Estimates, from a fitted model

# ML-estimated elastic constant C44 [GPa]; ML-estimated shear modulus μ [GPa]
Au0.05Zn0.95 (P63/mmc) = 38 36.1
La0.9Al0.1N0.94 (Fm-3m, cubic) = 62 59
V2.74Mo0.26Si = 110 94
NiGeSe2 = 20 24.6
Sm3Ru29Si4P10 = 100 98
B0.94Al0.06P = 160 139
Li1.16K0.8S = 18 19.9
Ge3P4 = 44 36.6